Predictions of a model fitted to DFT for known or invented materials.

We ran ML-r²SCAN, without spin-orbit coupling, over all directions on orthorhombic Ca3AlP3 [Cmce, no. 64] and found that its electron effective mass m* is 0.6 m_e.
When tetragonal Zn2NF [I41/amd, no. 141] is calculated with ML-r2SCAN meta-GGA, the κL (avg., isotopically pure, 300 K, r2SCAN-BTE) is 4 W m⁻¹ K⁻¹.
We ran ML-r2SCAN meta-GGA on a film of ZrAs on Ge (001) and found that its interfacial energy is 0.9 J/m^2.
We ran ML-r²SCAN with HSE06's shift on melt-quenched amorphous Ta0.62Mg0.38OxNy (N/(N+O) = 0.5) (remark: a learned potential made the glass; this method failed a lab check) and found that its estimated E_Tauc is 3.4 eV.
We ran an ML model of a learned potential on melt-quenched amorphous As43Ge29Se28 and found that its ρ_mass is 4.6 g/cm^3.
We ran ML-r²SCAN with HSE06 band edges on a Rh-on-Zr substitution in monoclinic ZrThO4 [P2/c, no. 13] (remark: further charges may be stable) and found that its (0/−1) CTL above the VBM is 2.1 eV.
When F vacancy (V_F) diffusion in monoclinic RbCeSe2F [P21/m, no. 11] (ion charge: -1, path: the easiest) is calculated with ML-HSE06 on a learned potential's paths, the E_mig is 0.7 eV.
We ran ML-r²SCAN+U on a learned potential's paths on La vacancy (V_La) diffusion in trigonal LaCoMoO6 [P312, no. 149] (ion charge: 3, path: the easiest) and found that its E_mig is 2.5 eV.